Machine-learning estimates, not calculations

{"compound": "SiC", "system": "Ni in interstitial configuration carrying total charge +1, 3C", "method": "surrogate HSE06", "long-range migration barrier [eV]": 1.87}